Neural-network predictions for possibly hypothetical materials.

We ran ML-DFT (r2SCAN) on crystalline W3IrN4 on an a-HfO2 substrate, interfacial oxygen 2 nm⁻² (remark: a learned potential made the glass) and found that its unrelaxed W_sep is 2.39 J/m². When the (1 1 0) F24P8SiSn surface [Cmm2] is calculated with ML-r2SCAN+rVV10, the E_surf is 0.10 J/m². We ran ML-DFT (r2SCAN) on Mn in Pd at 750 K and found that its Gibbs energy of GB segregation is -0.01 eV. We ran ML-r2SCAN and r2SCAN+rVV10 on BiKS2 [P31c] and found that its static εr is 33.9. We ran ML-DFT (r2SCAN) on a-La0.54Si0.4Ti0.06O1.436N0.196 (remark: a learned potential made the glass) and found that its formation energy E_f is -3.18 eV/atom. When Ne_i in AlIn2Sb3 [Cmc21] is calculated with an ML model of the study of a defect (r2SCAN+rVV10, against HSE06's band edges) (remark: further charges may be stable), the mid-gap defect formation energy in the most favourable chemical-potential limit is 1.51 eV. When the β-Al1.25In0.5Ga0.25O3/β-Al0.75In0.25GaO3 heterojunction, (010) orientation, at the in-plane lattice constant of β-Ga2O3 is calculated with an ML model of a dielectric-dependent hybrid+SOC (remark: this method failed a lab check), the valence band offset ΔEv (positive if lower in the second layer) is -0.16 eV. When Cs2GeNa2Sb [Pnma] is calculated with ML-r2SCAN+rVV10, the lattice contribution to the thermal conductivity at room temperature (directional average, single isotope per element, r2SCAN + BTE) is 0.44 W/m·K.